To the reader: each result here is what a machine-learned model estimates the named functional would give, not a calculation or measurement. Some random noise has been added.

ML-estimated HSE06 | the O interstitial as a nearest neighbour of Na at a site normally held by Sn in litharge-type SnO | binding energy (cost of moving the two defects far apart, all species neutral) | 0.35 eV
As for AlN with a single Co interstitial sitting right next to a single Li atom replacing Al, the binding energy (cost of moving the two defects far apart, all species neutral) with ML-estimated HSE06 comes out at 6.0 eV.
Result for a defect pair in InGaZnO4 (P2/m) with an extra N atom between lattice sites next to N on the O sublattice, ML-estimated HSE06 level, binding energy (neutral pair relative to its separate neutral parts, positive if bound): about 2.6 eV.
ML-estimated HSE06 pair binding energy (energy of the isolated neutral defects minus that of the neutral pair) for one Li atom in an interstitial position as a nearest neighbour of Fe at a site normally held by Si in 3C-SiC: about 2.4 eV.
We consider cubic BN containing Sc at a site normally held by B and a single Sb atom replacing B as nearest neighbours, for which the ML-estimated HSE06 binding energy (neutral pair relative to its separate neutral parts, positive if bound) is 0.4 eV.
The pair binding energy (energy of the isolated neutral defects minus that of the neutral pair) for Mn occupying one Ge site as a nearest neighbour of one Li atom in place of a host Ge atom in GeO2 (P3121), according to ML-estimated HSE06, is 3.0 eV.
Result for the nearest-neighbour pair of an interstitial Ta atom and a single S atom replacing O in wurtzite ZnO (remark: all defects neutral), ML-estimated HSE06 level, defect-defect binding energy: about -0.5 eV.
For a single Li interstitial as a nearest neighbour of the As_O substitutional defect in monoclinic HfO2, we find the ML-estimated HSE06 binding energy (separated minus paired, all defects neutral) to be 2.93 eV.
Method: ML-estimated HSE06; property: neutral-pair binding energy; structure: the nearest-neighbour pair of the Pt_Ti substitutional defect and an interstitial Zn atom in rutile TiO2; value: 2.5 eV.
For the first-neighbour pair formed by W at an interstitial site and a single Sr atom replacing Ge in rutile GeO2 (remark: all defects neutral), the pair binding energy at the ML-estimated HSE06 level of theory is 5.6 eV.
Modelling an interstitial Cu atom in the first coordination shell of an extra Zn atom between lattice sites in Hf0.5Zr0.5O2 in hafnia's polar orthorhombic form, with Hf and Zr in alternate (001) planes (remark: all defects neutral) with ML-estimated HSE06, one finds that the defect-defect binding energy is 0.2 eV.
ML-estimated HSE06 predicts the neutral-pair binding energy for GaN containing the vanadium interstitial and Re on the Ga sublattice as nearest neighbours to be 2.0 eV.
For the binding energy of the nearest-neighbour configuration of Li at a site normally held by Mo and As substituting for Se in monolayer MoSe2 (remark: all defects neutral), ML-estimated HSE06 yields 0.85 eV.
Using ML-estimated HSE06, we find that the defect-pair binding energy for one S atom in an interstitial position as a nearest neighbour of substitutional Be on the Zn site in zinc-blende ZnS (remark: all defects neutral) is 0.8 eV.
